This document contains no calculations or measurements, only machine-learned estimates of what each named method would give. Some random noise has been added.

Applied to an interface between a-La2O3 and Si(001) containing the S_i defect (remark: an idealized interface; a learned potential made the glass), ML-predicted r2SCAN gives the best-site segregation energy as -3.04 eV.
For reference, the ML-predicted r2SCAN segregation energy (energy change on moving the dopant from inside the semiconductor to its most stable interface site) for the Ru interstitial at the plane of contact between Al and Si(110) (remark: an idealized interface) is about -3.29 eV.
Turning to substitutional S at the plane of contact between Yb (fcc) and Si(111) (remark: an idealized interface), the ML-predicted r2SCAN energy of segregation (dopant at the optimal interface site minus dopant in the semiconductor) amounts to -1.7 eV.
ML-predicted r2SCAN minimum segregation energy (interface minus semiconductor interior, at the most favourable site) for a single W interstitial at the junction of WP2 (relaxed from COD 1537273) and Si(111) (remark: an idealized interface): -3.54 eV.
In the ML-predicted r2SCAN description of substitutional B located at the Si(001)/Ta2C boundary (remark: an idealized interface), the segregation energy (dopant energy at the best interface site minus that inside the semiconductor) is about -0.8 eV.
The minimum segregation energy (interface minus semiconductor interior, at the most favourable site) obtained with ML-predicted r2SCAN for Ga on the Si sublattice at the plane of contact between Ru and SiGe(110) (remark: an idealized interface) is -0.7 eV.
Evaluating the segregation energy (energy change on moving the dopant from inside the semiconductor to its most stable interface site) for the Y/Si(110) heterointerface hosting the S_Si substitutional defect (remark: an idealized interface) with ML-predicted r2SCAN gives -2.83 eV.
This section concerns substitutional Si on the Ge site in the interfacial region of Ag (fcc)/Ge(001) (remark: an idealized interface), whose dopant segregation energy (best interface site relative to the semiconductor interior, negative if the interface is preferred) in ML-predicted r2SCAN is 0.1 eV.
Applied to the Mn_i defect in the interfacial region of Ta/Si(110) (remark: an idealized interface), ML-predicted r2SCAN gives the interface segregation energy (referenced to the dopant inside the semiconductor, negative if the best interface site attracts it) as -2.3 eV.
